# Approximate values from a learned model

1. Ga2SiSe (Pbcn): an ML model of an independent-particle absorption spectrum (r2SCAN+rVV10, shifted to HSE06's gap) RI at 589 nm 3.96
2. NbNiIrPt (Pmmm, no. 47): ML-DFT-r2SCAN density of states at the Fermi level 0.241 per eV per atom